Values estimated by a neural network for materials that may not exist.

crystal	theory	remark	unrelaxed work of adhesion [J m⁻²]
Os/amorphous ZrO<sub>2</sub>, interfacial oxygen 7 nm⁻²	ML-r2SCAN meta-GGA	a learned potential made the glass	1.95